Estimates, from a fitted model

# ML-estimated Poisson's ratio; ML-estimated H_V [HV]; ML-estimated atomic volume Ω [Å³]; ML-estimated Debye temperature [kelvin]
Sr6Te23 0.28, 107, 33.5, 166
CaCu2 [P6/mmm] 0.32, 287, 18.62, 267
Sn0.985Sc0.015O2 0.29, 1223, 11.84, 554
MnNiSn 0.30, 400, 17.33, 306
ScSbO4 0.28, 1063, 11.54, 611
Hg3Sb1.98S0.02 0.38, 82, 27.7, 107
Ag2Te0.92Se0.08 0.39, 39.0, 22.9, 148
Ti2CrO 0.27, 701, 12.48, 499
Yb3Si8 0.21, 592, 17.41, 418
Ta1.9Nb0.1C0.92 0.26, 1052, 13.85, 420
CuHgGaSe3 0.33, 185, 23.7, 203
Ti2PSi 0.23, 780, 14.99, 578
CdS0.8Te0.2 0.36, 114, 26.5, 197
Ta4TiSiN4 0.27, 1838, 11.60, 467
HfBi2 0.30, 176, 26.6, 189
Ni2SiH2O5 0.28, 663, 9.39, 556
Tl2Pt3Se4 0.31, 163, 23.4, 142
Cr0.2Ti0.8C0.33N0.58 0.22, 2007, 9.79, 813
SrCa4Ni2N4 0.27, 508, 18.35, 375
Y0.6Ho0.4B5.9 [Pm-3m, #221] 0.27, 2522, 9.76, 693
Ti0.6Mo0.4C [Fm-3m, #225] 0.20, 3351, 10.22, 855
NbC0.784N0.196 0.24, 1918, 10.99, 699
CuSi2 0.28, 875, 15.55, 475
Ti3Co2 0.31, 694, 14.13, 423
BeTiSe3 0.24, 251, 20.5, 255
Y2Ta 0.29, 140, 27.0, 221
Li4Mg3Si2N6 0.22, 883, 10.03, 788
TaTiV 0.36, 402, 16.69, 243
CeGa5 0.25, 384, 20.2, 291
Nb3InSnPt9 0.35, 459, 16.23, 244
F 0.27, 53, 15.15, 157
Te0.6Ni0.4 0.30, 278, 21.1, 232